# Machine-learning estimates for materials that may not exist (not simulated directly)

ML-hybrid DFT (HSE06) gives N on O's site in LiAgO2 (space group P42/mmc) (remark: further charges may be stable) a (0/-) CTL above the VBM of 2.21 eV.
ML-hybrid DFT (HSE06) predicts that Hf vacancy in TiHf3O8 (space group P-1) (remark: further charges may be stable) has a (0/-) CTL above the VBM of 1.58 eV.
ML-r2SCAN with HSE06 band edges gives a W-on-As substitution (W(As)) in AuAsO₄ (space group C2/c) (remark: further charges may be stable) a (0/-) CTL above the VBM of 3.33 eV.
ML-r2SCAN with HSE06 band edges gives a Ni-on-Ca substitution (Ni(Ca)) in BeCa₂O₃ (space group Pm) (remark: further charges may be stable) a (0/-) CTL above the VBM of 3.61 eV.